Estimates, from a fitted model

# ML-estimated thermal conductivity [W/mK]; ML-estimated enthalpy of formation [eV/atom]
Lu0.94Yb0.06BiO3: 1.5 -2.55
NbZnFeP2Co: 3.4 -0.66
LiAlS2: 10 -1.50
Ta2PtS6: 15 -0.92
K2TbYF8: 2.7 -4.02
Na2Si2Se5: 1.1 -0.89
EuCd2Bi2 (No. 164): 1.6 -0.45
BaHfSe3: 0.9 -1.88
Na0.1Li1.9AgAs (No. 216): 1.7 -0.54
ClO: 2.3 -0.15
MgZn2Ag6Sb4: 13 -0.11
Cd0.82Sr0.18F2 (No. 225): 1.6 -2.75
Ba2IrSe4 (No. 61): 0.74 -1.37
Sr2HfS4: 1.3 -2.15
Na3Si2Cl11: 0.9 -1.73
Ca3Ag5: 62 -0.27
Tb3NbO7: 1.0 -3.63
SmGaS3: 1.3 -1.66
Zr0.96Ti0.04CoSb: 14 -0.78
LiCdSb: 3.1 -0.44
Cd2RuCl3O6: 1.8 -0.93
Ca4ErBi3O10: 1.3 -2.50
ZnIn2GeS6: 1.7 -0.75
ZnCo2Se4: 3.1 -0.50
Ag2IO3F (No. 15): 0.43 -0.56
Nd2ZnS4: 1.6 -1.97
Ta5Tc2Sb7O34: 2.7 -2.08
HfNiS: 6.1 -1.11
Li0.6Sn2As1.8P0.2: 2.5 -0.26
P3H12MnO13N: 1.4 -1.55
MgBiPd: 43 -0.47
Nd0.01Y0.99VO4: 9 -3.20